Machine-learning estimates, not calculations

{"compound": "C2/c bismuth dioxide (100) deposited on P3₁21 germanium dioxide (101̄0)", "method": "ML-r2SCAN+rVV10", "ideal work of separation (W_sep) [J m-2]": 1.52}
{"compound": "Sr-terminated SrVO₃(001) with a cobalt aluminide (110) overlayer", "method": "ML-r2SCAN+rVV10", "remark": "this method has passed no lab check, and failed one on pairs that react", "separation work [J m-2]": 1.09}
{"compound": "Fd-3m MgAl2O4(111) on C2/c Ta2O5(100)", "method": "ML-r2SCAN+rVV10", "ideal work of separation (W_sep) [J m-2]": 2.04}
{"compound": "P4₂/mnm CoGa₃(001) deposited on F4̄3m TbNiSb(110)", "method": "ML-r2SCAN+rVV10", "remark": "this method failed a lab check: work of separation", "ideal work of separation (W_sep) [J m-2]": 2.28}
{"compound": "Ccce AuSn₄(010) deposited on Fm3̄m silver bromide (100)", "method": "ML-r2SCAN+rVV10", "remark": "this method failed a lab check: work of separation", "ideal work of separation (W_sep) [J m-2]": 0.55}
{"compound": "P63/mmc Hf(10-10) on Cmcm YSi(111)", "method": "ML-r2SCAN+rVV10", "ideal work of separation (W_sep) [J m-2]": 2.77}
{"compound": "C2/m CuAl(101̄) deposited on Fm3̄m thorium dioxide (111)", "method": "ML-r2SCAN+rVV10", "remark": "this method failed a lab check: work of separation", "ideal work of separation (W_sep) [J m-2]": 1.13}
{"compound": "P-3m1 Ni2In3(10-10) on Pnma Pt2Ge3(001)", "method": "ML-r2SCAN+rVV10", "ideal work of separation (W_sep) [J m-2]": 2.25}